This document contains no calculations or measurements, only machine-learned estimates of what each named method would give. Some random noise has been added.

The ML-estimated DFT-HSE06 number for the binding energy (positive if they attract) (between neutral defects) of a vacancy of O next to As on O's site in tetragonal SrTiO3 (I4/mcm) is 2.9 eV.
This section concerns a Fe interstitial defect paired with a Sc interstitial defect in cubic zinc(II) sulfide, whose binding energy of the complex (positive if bound) for neutral defects in ML-estimated DFT-HSE06 is 2.0 eV.
The ML-estimated DFT-HSE06 result for the pairing energy (neutral defects, > 0 is attractive) of the complex formed by a C-site vacancy and a substitutional Na impurity at the Si site (V_C–Na_Si) in 3C-SiC (F-43m) is 4.74 eV.
We report the ML-estimated DFT-HSE06 binding energy (positive if they attract) (between neutral defects) for Ge replacing In next to Cr in an interstitial position in cubic In₂O₃ as 0.43 eV.
With ML-estimated DFT-HSE06, the binding energy (positive if they attract) (between neutral defects) for Co on W's site next to interstitial Au in 2H-WSe2 (P63/mmc) is 1.08 eV.
Applied to the N–H complex (N(i)–H(O)) in cubic yttria (Ia-3), ML-estimated DFT-HSE06 gives the E_b for neutral defects (isolated defects minus complex) as about 3.8 eV.
For the binding energy Eb (positive means attraction) for neutral defects for the Ni_{W}–Br_{S} center in tungstenite (tungsten disulfide) (P63/mmc), the ML-estimated DFT-HSE06 value is 2.1 eV.
Modelling Br on O's site next to H on O's site in anatase TiO2 (I41/amd) with ML-estimated DFT-HSE06, one finds that the binding energy (positive if they attract) (between neutral defects) is about 1.7 eV.
ML-estimated DFT-HSE06 | Mo on Sn's site next to interstitial Pt in alpha-SnO (P4/nmm) | binding energy (positive if they attract) (between neutral defects) | 1.8 eV
When an interstitial tungsten atom next to vanadium substituting for strontium in tetragonal strontium titanium oxide (No. 140) is treated with ML-estimated DFT-HSE06, the binding energy Eb (neutral pair from neutral constituents, positive if bound) is 4.3 eV.
We report the ML-estimated DFT-HSE06 neutral binding energy (referenced to the two isolated neutral defects, positive if pairing is favoured) for 1L-WS₂ containing a single B adatom and the Si_W substitutional defect as nearest neighbours as 4.57 eV.
Our ML-estimated DFT-HSE06 estimate of the Eb (energy cost of separating the pair) for neutral defects for Bi on O's site next to Sb on O's site in alpha-SnO (P4/nmm) is 1.0 eV.
The predicted binding energy for an adsorbed Na atom and a single Pd adatom on neighbouring sites in 1L-MoS₂ (remark: all defects neutral), using ML-estimated DFT-HSE06, is 1.6 eV.
At the ML-estimated DFT-HSE06 level, the binding energy (positive if they attract) (between neutral defects) for the vacancy–Pt complex (v(Ga)–Pt(i)) in zinc blende gallium monoarsenide is 4.1 eV.
